Calculated results with some random noise added

1. SiC (P63mc), interstitial In atoms, q = +1, 4H: approximate r2SCAN long-range migration barrier (within the (0 0 1) plane) 3.17 eV
2. monoclinic ZrO2, extra, interstitial F atom beside F in place of one O atom: approximate HSE06 (remark: F_O–F_i can rearrange into a lower defect) thermodynamic charge transition level (0/-1) from the valence band 5.45 eV
3. β-Ga2O3, nearest-neighbour configuration of an extra Li atom between lattice sites and substitutional C on the O site: approximate HSE06 (remark: C_O–Li_i(+5) may not be converged; the host may rearrange around C_O–Li_i(+5); C_O(+5) may not be converged) binding energy for E_F pinned at the host's own trapped hole's level -1.54 eV
4. monoclinic HfO2 (P21/c), tungsten at a hafnium site paired with an O_i interstitial: approximate HSE06 (remark: the host may rearrange around W_Hf–O_i(-4); some electrons of W_Hf(-3) may be the host's own) binding energy (positive if they attract) (Fermi level at the conduction band's bottom) -0.27 eV
5. alpha-Al2O3 (R-3c), nearest-neighbor pair of a Ge atom occupying an Al site and C substituting for Al: approximate HSE06 (+1/0) level measured from the valence band maximum 4.87 eV
6. α-quartz SiO2, Sn_Si-Na_i pair: approximate HSE06 binding energy (Fermi level at mid-gap) 0.28 eV
7. wurtzite AlN, Hf-on-Al substitution in the first coordination shell of Ge at a site normally held by Al: approximate HSE06 binding energy of the -1 complex 1.13 eV
8. diamond cubic Si (Fd-3m), Ga on the Si site next to substitutional Sn on the Si sublattice: approximate HSE06 (remark: Ga_Si–Sn_Si(+1) may not be converged) binding energy at E_F = the valence band's top 0.13 eV
9. wurtzite GaN (P63mc), Al_Ga substitutional defect with Fe substituting for Ga as its nearest neighbour: approximate HSE06 binding energy evaluated at the conduction band's bottom -0.03 eV
10. cubic CaF2, calcium vacancy beside a La_Ca substitution: approximate HSE06 (remark: the host may rearrange around La_Ca–v_Ca(+1)) E(+1/0) − E_VBM 1.03 eV
11. HfZrO4 (Pc), one W atom in place of a host Hf atom and Y occupying one Zr site on neighbouring sites, an ordered alloy: approximate HSE06 (remark: some electrons of W_Hf–Y_Zr(-4) may be the host's own; some electrons of W_Hf–Y_Zr(-5) may be the host's own) thermodynamic -4/-5 level above the valence band 5.1 eV
12. InGaZnO4 (P2/m), Li at a Zn site paired with a F atom at an interstitial site, an ordered alloy: approximate HSE06 (remark: Li_Zn–F_i can rearrange into a lower defect; F_i can rearrange into a lower defect) binding energy (positive if they attract) (Li_Zn(-1) + F_i(0) → Li_Zn–F_i(-1)) -0.04 eV